Machine-learning estimates for possibly hypothetical materials (not calculations)

ML-DFT (r2SCAN) gives Pb4Zn2Ge3O15Se [P2_1] a shear modulus of 24 GPa.

ML-r²SCAN+rVV10 gives Nb3B4 (011) (Immm) on top of TmTl (111) (Pm-3m) (remark: this method failed a lab check) a work of separation of 3.5 J/m².